# Properties predicted by machine learning for known or invented materials

ML-r2SCAN meta-GGA run on Rb2HgF8 [C2/m, monoclinic] finished: predicted band gap = 0.9 eV